# Properties predicted by machine learning (not first-principles results)

Compound & Method & Remark & Effective work function [eV] \\
\hline
FeSr on amorphous ZrO2 & ML-r2SCAN meta-GGA & a learned potential made the glass; this method failed a lab check & 3.54 \\
RuY on amorphous Al2O3 with 7 O/nm² between them & ML-r2SCAN meta-GGA & a learned potential made the glass; this method failed a lab check & 3.49 \\
crystalline MoTi gate electrode on HfSiO$_{4}$ & ML-r2SCAN meta-GGA & a learned potential made the glass; this method failed a lab check & 4.10 \\
Zr3Sr on amorphous Al2O3 & ML-r2SCAN meta-GGA & a learned potential made the glass; this method failed a lab check & 3.26 \\
Pt$_{3}$Bi gate electrode on HfO$_{2}$ & ML-r2SCAN meta-GGA & a learned potential made the glass; this method failed a lab check & 4.58 \\
Zn$_{3}$Ru gate electrode on HfO$_{2}$ & ML-r2SCAN meta-GGA & a learned potential made the glass; this method failed a lab check & 3.75 \\
Ag$_{3}$Ni gate electrode on SiO$_{2}$ & ML-r2SCAN meta-GGA & a learned potential made the glass; this method failed a lab check & 4.01 \\
BiOs gate electrode on ZrO$_{2}$, with 4.5 interfacial O atoms per nm² & ML-r2SCAN meta-GGA & a learned potential made the glass; this method failed a lab check & 4.63 \\
crystalline HfZrN$_{2}$ gate electrode on ZrO$_{2}$, with 4.5 interfacial O atoms per nm² & ML-r2SCAN meta-GGA & a learned potential made the glass; this method failed a lab check & 3.79 \\
crystalline Ta3AuN4/Al2O3 interface, interfacial oxygen 2 nm⁻² & ML-r2SCAN meta-GGA & a learned potential made the glass; this method failed a lab check & 5.36 \\
largely disordered Tl$_{3}$Mg gate electrode on HfO$_{2}$, with 7 interfacial O atoms per nm² & ML-r2SCAN meta-GGA & a learned potential made the glass; this method failed a lab check & 4.85 \\
Rh$_{3}$Zr gate electrode on SiO$_{2}$ & ML-r2SCAN meta-GGA & a learned potential made the glass; this method failed a lab check & 4.29 \\
Sn$_{3}$Ta gate electrode on HfO$_{2}$, with 2 interfacial O atoms per nm² & ML-r2SCAN meta-GGA & a learned potential made the glass; this method failed a lab check & 4.42 \\
Ni$_{3}$Ru gate electrode on ZrO$_{2}$ & ML-r2SCAN meta-GGA & a learned potential made the glass; this method failed a lab check & 4.41 \\
MnBa gate electrode on HfO$_{2}$, with 4.5 interfacial O atoms per nm² & ML-r2SCAN meta-GGA & a learned potential made the glass; this method failed a lab check & 3.32 \\
Sr$_{3}$Au gate electrode on ZrO$_{2}$, with 7 interfacial O atoms per nm² & ML-r2SCAN meta-GGA & a learned potential made the glass; this method failed a lab check & 3.65 \\
crystalline Nb3HfN4 on amorphous ZrO2 & ML-r2SCAN meta-GGA & a learned potential made the glass; this method failed a lab check & 3.60 \\
IrSc gate electrode on ZrO$_{2}$ & ML-r2SCAN meta-GGA & a learned potential made the glass; this method failed a lab check & 3.72 \\
IrY on amorphous ZrO2 with 2 O/nm² between them & ML-r2SCAN meta-GGA & a learned potential made the glass; this method failed a lab check & 3.59 \\
NiZr on amorphous HfO2 with 7 O/nm² between them & ML-r2SCAN meta-GGA & a learned potential made the glass; this method failed a lab check & 3.73 \\
largely disordered Sr on amorphous Al2O3 & ML-r2SCAN meta-GGA & a learned potential made the glass; this method failed a lab check & 3.17 \\
Pt3Ta on amorphous SiO2 & ML-r2SCAN meta-GGA & a learned potential made the glass; this method failed a lab check & 4.69 \\
Co$_{3}$Y gate electrode on HfSiO$_{4}$ & ML-r2SCAN meta-GGA & a learned potential made the glass; this method failed a lab check & 3.77 \\
TaSi$_{3}$ gate electrode on HfO$_{2}$ & ML-r2SCAN meta-GGA & a learned potential made the glass; this method failed a lab check & 3.88 \\